Learned estimates of DFT results for possibly hypothetical materials:

A single Sr ↔ Pt site swap in Ba2Sr2PtS6 in R3m, no. 160 (charge: 0) was studied in ML-r²SCAN, where its energy to exchange two nearby atoms equals 2.3 eV. Ti4Ni3Ge9Bi3Ir12 in R3m, no. 160 was studied in ML-r²SCAN (remark: without LO-TO splitting), where its top optical phonon equals 302 cm-1. Within ML-HSE06+SOC, the Zn0.25Cd0.75S0.5Se0.5/In0.5625Al0.4375As0.6875P0.3125 heterojunction, coherently strained to (001)-oriented AlP (remark: this method failed a lab check) is found to have a hole barrier from the first layer into the second of -0.8 eV. Within ML-HSE06, MoZnAs in Cm is found to have an estimated band gap of 0.0 eV. Within ML-r2SCAN with HSE06 band edges, C_{P} in Ba3Si8P14 in P4_2/mmc, no. 131 (remark: further charges may be stable) is found to have a transition level above valence band (0/-1) of 0.2 eV. Within ML-r²SCAN, a stack with Ce oxide between amorphous SiO2 and amorphous HfO2 at a coverage of 3.6×10¹⁴ cations/cm² (remark: a learned potential made the glass; this method failed a lab check; the HfO2 is largely crystalline) is found to have a threshold shift of -0.49 V. La2Zn5Ni2Pt (30-1) in C2/c, no. 15 was studied in ML-r²SCAN, where its surface energy equals 1.1 J/m2. Within ML-r2SCAN+rVV10 with HSE06 band edges, the rhombohedral B6P(10-11)/tetragonal BaTe3(001) interface is found to have a valence offset (film less substrate) of -0.9 eV. Within ML-r2SCAN+rVV10, Pb3(BS3)2 in R-3 is found to have an estimated band gap of 2.1 eV. CaLa4O2N3 (10-11) in R-3m, no. 166 was studied in ML-r2SCAN+rVV10, where its surface energy equals 1.2 J/m2. Within ML-HSE06, Cu5Co13O24 in Cm, no. 8 is found to have an estimated band gap of 2.3 eV. Within an ML model of a dielectric-dependent hybrid+SOC, the KNbO3/YGa0.5In0.5O3 heterojunction, coherently strained to (001)-oriented LSAT (remark: this method failed a lab check) is found to have a hole barrier from the first layer into the second of 0.1 eV.